- BaMgZnSn₂ (space group R3m): ML-HSE06 hybrid DFT estimated energy band gap 0.0 eV
- Lu2HgSiO6 (space group C2/c): ML-HSE06 hybrid DFT estimated energy band gap 3.8 eV
- Cd₂AlSbS₂ (space group R3m): ML-HSE06 hybrid DFT estimated energy band gap 0.8 eV
- YAu₃O₆ (space group P31m): ML-HSE06 hybrid DFT estimated energy band gap 2.9 eV
- GdIrO₄ (space group P4/mmm): ML-HSE06 hybrid DFT estimated energy band gap 0.2 eV
- Na₃PrSb₂O₆ (space group P-3m1): ML-HSE06 hybrid DFT (remark: 4f levels left out) estimated energy band gap 3.8 eV
- Li₃Tl₂I₅ (space group C2/m): ML-HSE06 hybrid DFT estimated energy band gap 3.6 eV
- Rb4PbU3O12 (space group Im-3m): ML-HSE06 hybrid DFT estimated energy band gap 3.4 eV
- C12H20Si2O2 (space group P21/c): ML-HSE06 hybrid DFT estimated energy band gap 5.2 eV
- C₈H₇Mn₃O₄ (space group P-1): ML-HSE06 hybrid DFT estimated energy band gap 3.9 eV
- Ba₂CuTeO₆ (space group I4/mmm): ML-HSE06 hybrid DFT estimated energy band gap 3.0 eV
- RbCoPuCl6 (space group P312): ML-HSE06 hybrid DFT estimated energy band gap 3.2 eV
- Y2V3N7 (space group P-421m): ML-HSEsol estimated energy band gap 1.7 eV
- Ba₂PH (space group R-3m): ML-HSE06 hybrid DFT estimated energy band gap 1.8 eV
- Na₃N (space group P6₃/mmc): ML-HSE06+D3 estimated energy band gap 0.8 eV
- Cu₄S₂Br₅ (space group P-1): ML-HSE06 hybrid DFT estimated energy band gap 0.2 eV